Q: What does ML-DFT-r2SCAN give for amorphous 26.9La2O3-46.2MgO-18.5Al2O3-8.5Ta2O5 (mol%) (remark: a learned potential made the glass)?
A: The estimated band gap (tail states included) is 4.05 eV.

Task: estimate the ML-DFT-r2SCAN result for HfB2 on O-terminated diamond(001).
Answer: interfacial energy -3.61 J m-2

Task: estimate the ML-r2SCAN+rVV10 result for C6H7Cl2N in P-1, triclinic.
Answer: effective hole mass 6.1 m_e

Q: What does ML-DFT-r2SCAN give for FeNiPdPtSn4 in Cmmm, orthorhombic?
A: The compression modulus is 114 GPa.

Task: estimate the ML-DFT-HSE06 result for S on N's site in Ba2CdC6O6N6 in R-3 (remark: further charges may be stable).
Answer: E(0/−) - E_VBM 4.87 eV

Q: What does ML-DFT-r2SCAN give for a neutral Pt vacancy in WPt2 in Immm (Pt-rich)?
A: The E_form is 2.34 eV.

Q: What does ML-r2SCAN+rVV10 with HSE06 band edges give for P-3m1 PdTe2(0001) on F-43m GaP(110) (remark: this method failed a lab check)?
A: The n-type Schottky barrier height is 1.34 eV.

Q: What does ML-DFT-r2SCAN give for GaO6SnTa in P21, monoclinic (remark: without LO-TO splitting)?
A: The highest phonon wavenumber at q = 0 (without LO–TO splitting) is 828 1/cm.

Q: What does ML-HSE06+SOC give for a Cd0.25Mg0.75S/Ga0.375Al0.625P heterostructure on a (001) GaAs substrate (remark: this method failed a lab check)?
A: The valence band offset of Cd0.25Mg0.75S with respect to Ga0.375Al0.625P is -1.61 eV.

Q: What does ML-DFT-r2SCAN give for Fe62Nb28Hf10 glass (remark: a learned potential made the glass)?
A: The mass density (ρ) is 9.01 g/cc.

Task: estimate the ML-r2SCAN+rVV10 result for I6MgTl4 in Im-3m, cubic.
Answer: effective hole mass 0.76 m_e

Q: What does ML-DFT-HSE06 give for ReTcTe4 in P-1?
A: The estimated VBM–CBM gap is 0.83 eV.

Q: What does ML-DFT-r2SCAN give for Al2IrMg in Cmcm, orthorhombic?
A: The elastic shear modulus is 49 GPa.

Task: estimate the ML model of a dielectric-dependent hybrid+SOC result for a K0.5Na0.5Ta0.5Nb0.5O3/PbZr0.75Hf0.25O3 heterostructure on a (001) BaZrO3 substrate (remark: this method failed a lab check).
Answer: conduction band offset of PbZr0.75Hf0.25O3 with respect to K0.5Na0.5Ta0.5Nb0.5O3 0.88 eV

Task: estimate the ML-DFT-r2SCAN result for the (0001) surface of Bi6HoMn6 in P6/mmm, hexagonal.
Answer: surface energy per unit area 0.47 J m-2

Task: estimate the ML-r2SCAN+rVV10 result for Na2Se2Zr in P-3m1, trigonal.
Answer: compression modulus 31.7 GPa

Q: What does ML-r2SCAN+rVV10 give for amorphous Si66B17Sc17 oxide (remark: a learned potential made the glass)?
A: The tensile modulus is 60 GPa.

Task: estimate the ML-DFT-r2SCAN result for the (2-1-19) surface of BaW6S8 in R-3.
Answer: r2SCAN-calculated hydrogen adsorption energy ΔE_H 0.09 eV

Q: What does ML-r2SCAN with HSE06's shift give for amorphous Si20Sb46Te34 (remark: a learned potential made the glass; this method failed a lab check)?
A: The estimated optical band gap Eg from the Tauc plot is 0.46 eV.

Q: What does ML-DFT-HSE06 give for Ba2BiO6Zn in Fm-3m, cubic?
A: The estimated VBM–CBM gap is 0.00 eV.

Q: What does ML-DFT-r2SCAN give for Mg2RuIrSn4 in Amm2?
A: The free-carrier plasma frequency is 3.75 eV.

Task: estimate the ML-r2SCAN with HSE06's shift result for amorphous 58.4HfO2-12.4Sc2O3-19.1ZrO2-10.1TiO2 (mol%) (remark: a learned potential made the glass; this method failed a lab check).
Answer: estimated optical band gap Eg from the Tauc plot 4.52 eV

Q: What does ML-r2SCAN+rVV10 with HSE06 band edges give for the BaO-terminated BaTiO3(001)/Rh(111) interface?
A: The n-type Schottky barrier height is 2.37 eV.

Task: estimate the ML-RPBE result for the (1 1 0) surface of GeIr2O6 in Cmmm, orthorhombic.
Answer: chlorine adsorption energy calculated with the RPBE functional -0.13 eV

Task: estimate the ML-DFT-r2SCAN result for Au2Ga5Pt4 in P2/m, monoclinic.
Answer: E_f -0.46 eV per atom

Task: estimate the ML-DFT-r2SCAN result for the (0 0 1) surface of C2Sc3 in Fddd, orthorhombic.
Answer: surface energy per unit area 1.46 J m-2

Task: estimate the ML-DFT-r2SCAN result for La in Al at 750 K.
Answer: grain boundary segregation free energy -1.79 eV

Task: estimate the ML-DFT-r2SCAN result for GeMg2Te4Zn in I-4, tetragonal.
Answer: r2SCAN electronic dielectric constant 7.98

Q: What does ML-r2SCAN+rVV10 give for the MgCO3(10−14)/Sn(100) interface (remark: this method failed a lab check)?
A: The work of separation W_sep is 0.33 J m-2.

Task: estimate the ML-DFT-HSE06 result for Li4Re2O9 in P4/nmm.
Answer: E_f -1.87 eV per atom

Q: What does ML-DFT-r2SCAN give for KZn6SnGe2Rh10 in P3m1?
A: The free-carrier plasma frequency is 4.10 eV.

Q: What does ML-DFT-r2SCAN give for Ni with C in solid solution (900 K)?
A: The grain boundary segregation free energy is -0.79 eV.